Crystal  Space group  Theory  Modulus of rigidity [GPa]
LaGdMg2Zn2Ag20  Amm2  ML-r2SCAN  23.9
Au3Ga2GeSn3  Imm2  ML-r2SCAN  16.0